Fm-3m BaTe (100) with an I4/mmm NbPd₃ (001) overlayer was studied in ML-r2SCAN+rVV10 with HSE06 band edges (remark: this method failed a lab check), where its Schottky barrier height for electrons equals 0.27 eV.
Within ML-r2SCAN with HSE06's shift, amorphous Hf74Ge26 oxynitride with 65% N (remark: a learned potential made the glass; this method failed a lab check) is found to have an estimated Tauc optical gap of 3.08 eV.
Within ML-PBEsol, intermetallic DyAgSn (#186) is found to have a formation energy of -0.64 eV per atom.
TlAsSe₃ (#4) was studied in ML-r2SCAN+rVV10, where its estimated energy band gap equals 1.09 eV.